Machine-learning estimates, not calculations

- monoclinic HfO2 (P21/c), first-neighbour pair formed by Nb at a site normally held by Hf and the Nb_Hf substitutional defect: ML-estimated HSE06 binding energy (positive if they attract) (between neutral defects) 0.13 eV